ML estimates for materials that may not exist (not simulated directly)

Calculations on RuSb4 (P21/c, monoclinic) with ML-r2SCAN meta-GGA yield a resistivity ρ at 300 K of 69 μΩ cm.

With ML-r2SCAN meta-GGA, we obtain for CeTiC2 (R-3m, rhombohedral) a resistivity ρ at 300 K of 50 μΩ cm.

With ML-r2SCAN meta-GGA, we obtain for AlRu3Si4 (R-3m, rhombohedral) a resistivity ρ at 300 K of 17 μΩ cm.

With ML-r2SCAN meta-GGA, we obtain for Zr4P3 (R-3m, rhombohedral) a resistivity ρ at 300 K of 48 μΩ cm.